ML estimates for known or invented materials:

PdPt5 (#123)
functional: ML-DFT (r2SCAN)
bulk over shear modulus: 4.5

CaICl (#62)
functional: ML-r²SCAN+rVV10 shifted to the HSE06 gap
refractive index at 589 nm (along c): 1.9

Y3Au4Pt7 (#12)
functional: ML-DFT (r2SCAN)
net moment: 0.00 μB/atom

RhPd3Pt2 (P4/mmm)
functional: ML-DFT (r2SCAN)
least unscreened plasma energy over polarisations: 5.8 eV

Sc4Ni2ZrSi4 (C2/m)
functional: ML-DFT (r2SCAN)
interband ε2 (1.5 eV): 21

Ba2Ta4Te11AsS5 (#11)
functional: ML-r²SCAN+rVV10
resistivity times mean free path along best axis: 30 ×10⁻¹⁶ Ω m²

KCuCl4 (C2/c)
functional: ML-r²SCAN+rVV10 shifted to the HSE06 gap
birefringence at long wavelengths: 0.4

AgInTeSe (#9)
functional: ML-r²SCAN+rVV10 and r²SCAN
largest shear thickness coupling k2: 2 %